# Predictions of a model fitted to DFT for materials that may not exist (not first-principles results)

When orthorhombic gadolinium aluminate (110)/cubic ThNiSn(110) is calculated with ML-r2SCAN+rVV10 with HSE06 band edges (remark: 4f levels left out), the ΔEv (GdAlO3 relative to ThNiSn) is -4.2 eV.

When orthorhombic magnesium orthosilicate (101)/hexagonal tungsten diselenide (0001) is calculated with ML-r2SCAN+rVV10 with HSE06 band edges, the ΔEv (Mg2SiO4 relative to WSe2) is -1.2 eV.

When cubic argon(100)/cubic cesium lead fluoride (100), lattice match 3 is calculated with ML-r2SCAN+rVV10 with HSE06 band edges, the ΔEv (Ar relative to CsPbF3) is -6.3 eV.

We ran ML-r2SCAN+rVV10 with HSE06 band edges on cubic sodium telluride (111)/cubic lead selenide (100) and found that its ΔEv (Na2Te relative to PbSe) is -0.8 eV.

When rhombohedral calcium carbonate (10-14)/rhombohedral gallium oxide (0001) is calculated with ML-r2SCAN+rVV10 with HSE06 band edges, the ΔEv (CaCO3 relative to Ga2O3) is 0.1 eV.

We ran ML-r2SCAN+rVV10 with HSE06 band edges on F-43m BAs(110) on I-42d CuInS2(110) and found that its ΔEv (BAs relative to CuInS2) is 0.6 eV.

We ran ML-r2SCAN+rVV10 with HSE06 band edges on cubic lithium bromide (100)/cubic barium stannate (100), lattice match 4 and found that its ΔEv (LiBr relative to BaSnO3) is 0.9 eV.

When orthorhombic Cu2HgSiSe4(010)/hexagonal molybdenum diselenide (0001) is calculated with ML-r2SCAN+rVV10 with HSE06 band edges, the ΔEv (Cu2HgSiSe4 relative to MoSe2) is -0.2 eV.

We ran ML-r2SCAN+rVV10 with HSE06 band edges on hexagonal beryllium oxide (10-10)/orthorhombic Y3TaO7(100) and found that its ΔEv (BeO relative to Y3TaO7) is -1.6 eV.

We ran ML-r2SCAN+rVV10 with HSE06 band edges on orthorhombic TcP3(100)/tetragonal HgCdTe2(100) [zincblende (110)], lattice match 2 and found that its ΔEv (TcP3 relative to HgCdTe2) is 0.0 eV.

When Pnma SnS(100) on Immm Li2PdO2(001) is calculated with ML-r2SCAN+rVV10 with HSE06 band edges, the ΔEv (SnS relative to Li2PdO2) is 0.9 eV.

We ran ML-r2SCAN+rVV10 with HSE06 band edges on rhombohedral KHoS2(10-11)/hexagonal cadmium sulfide (10-10) (remark: 4f levels left out) and found that its ΔEv (KHoS2 relative to CdS) is 0.1 eV.

We ran ML-r2SCAN+rVV10 with HSE06 band edges on cubic ScNiSb(110)/tetragonal copper gallium sulfide (110), lattice match 2 and found that its ΔEv (ScNiSb relative to CuGaS2) is 1.0 eV.

When hexagonal molybdenum diselenide (0001)/tetragonal digallium pentatelluride (101) is calculated with ML-r2SCAN+rVV10 with HSE06 band edges, the ΔEv (MoSe2 relative to Ga2Te5) is 0.1 eV.

When orthorhombic antimony trisulfide (100)/cubic manganese selenide (100) is calculated with ML-r2SCAN+rVV10 with HSE06 band edges, the ΔEv (Sb2S3 relative to MnSe) is -1.3 eV.

When cubic indium arsenide (110)/monoclinic Ga4GeO8(001) is calculated with ML-r2SCAN+rVV10 with HSE06 band edges, the ΔEv (InAs relative to Ga4GeO8) is 3.0 eV.